Rough figures, taken from calculations and perturbed at random.

The lowest energy found at a separation of 4.78 Å relative to the nearest-neighbor pair (charge state +1) for As on B's site next to Be on B's site in cubic BAs (F-43m), according to approximate r2SCAN meta-GGA, is 0.17 eV.
If approximate r2SCAN meta-GGA is used for the O_N–Al_Ga pair in α-gallium nitride, the resulting lowest energy found at a separation of 3.74 Å relative to the nearest-neighbor pair (charge state +1) is 0.0 eV.
Here the lowest energy found at a separation of 5.45 Å relative to the nearest-neighbor pair (charge state +2) for Ge on Si's site next to Te on Si's site in diamond cubic Si (Fd-3m) is given by approximate r2SCAN meta-GGA as 0.1 eV.
The approximate r2SCAN meta-GGA functional places the lowest energy found at a separation of 3.74 Å relative to the nearest-neighbor pair (charge state +1) for the Zn_Ga–F_N pair in wurtzite gallium nitride (P63mc, hexagonal) at about 0.84 eV.
For the Si_Hf–C_O pair in o-hafnium oxide (Pca21, orthorhombic), the lowest energy found at a separation of 4.18 Å relative to the nearest-neighbor pair (charge state -2) expected from approximate r2SCAN meta-GGA is 1.0 eV.
The approximate r2SCAN meta-GGA prediction for the lowest energy found at a separation of 4.34 Å relative to the nearest-neighbor pair (charge state 0) of Hf on Al's site next to N on O's site in rhombohedral LaAlO3 (R-3c) is 0.23 eV.
If you need the lowest energy found at a separation of 4.6 Å relative to the nearest-neighbor pair (charge state -2) for the N_O–Al_Hf pair in baddeleyite-type hafnium oxide, approximate r2SCAN meta-GGA gives about 0.06 eV.
Note on the v_O–Ga_Sn pair in rutile tin dioxide (P42/mnm, tetragonal): lowest energy found at a separation of 4.83 Å relative to the nearest-neighbor pair (charge state +1) with approximate r2SCAN meta-GGA is about 0.76 eV.
We consider the Sb_Ge–Sb_Ge pair in alpha-germanium, for which the approximate r2SCAN meta-GGA lowest energy found at a separation of 5.68 Å relative to the nearest-neighbor pair (charge state +2) is about -0.8 eV.
If approximate r2SCAN meta-GGA is used for the v_O–Mg_Zr pair in monoclinic zirconia, the resulting lowest energy found at a separation of 3.75 Å relative to the nearest-neighbor pair (charge state 0) is about 1.04 eV.
